Estimates, from a fitted model

# ML-estimated band-gap energy [eV]; ML-estimated linear thermal expansion coefficient [ppm/K]; ML-estimated thermal conductivity [W m⁻¹ K⁻¹]
MgO6P2 8.5 10.2 5.5
AgErS4Si 3.0 9.4 0.96
TbCo0.02In0.98O3 3.4 8.8 5.9
Cs3Pb5S14Sb3 1.8 21.6 0.55
Te2Mo3Se7F0.5Br9.5 1.5 26.4 0.67
La4O4S3 [No. 38] 2.7 12.1 3.09
Ga2O9Rb7V 3.5 22.4 0.98
Ca6Ti4GeOs2O20 1.4 9.2 2.38
TlP2Cl3O13 4.8 30.8 1.52
Y6LiTlSe17W2 1.1 12.8 0.79
CdLaNaSe3 2.4 15.7 1.09
H6NiO6Sn 3.9 18.3 2.39
CaGeHgTe4 0.9 15.8 0.54
Sr1.99Ca0.01NiWO6 3.2 10.6 2.97
La2Be1.8Ni0.2GeO7 4.3 9.3 3.01
I10Mo3Se7Te2 1.2 25.9 0.72
InNaP2S6 2.6 19.1 1.36
PtSe 0.76 6.7 11.3
Cs2Ag0.95Li0.05LuCl6 5.5 26.6 0.488
KNSr 1.1 21.4 2.49
B6K4N17Ti3 2.5 18.6 4.08
La0.294In0.686FeO3 2.0 9.1 4.21
Cs0.8K0.2DyHgS3 3.0 16.6 0.68
Cu0.02Co0.98Ta2O5.85N0.1 3.1 5.7 3.23
La4InBiO9 [P41212] 3.4 10.3 1.26
EuZnSiTe4 1.5 14.7 0.90
GaO4V 3.0 7.5 3.86
SrZr0.06Ti0.94O3 3.2 9.8 7.3
Ag2Ba3Se8Sn2 1.6 14.8 0.497
OPS 4.2 21.8 3.64
Sr2NdNbO6 3.9 8.8 1.82
GeNb2O6 2.2 6.0 2.62